These calculated values have been blurred a little, so none is exact

## monoclinic HfO2 (space group P21/c), Mg on Hf's site next to Mg on Hf's site
approximate HSE06 results
remark: the host may rearrange around Mg_Hf–Mg_Hf(-1)
binding energy Eb ((Mg_Hf-Mg_Hf)⁻ from Mg_Hf⁻ + Mg_Hf⁰, positive means attraction): 1.43 eV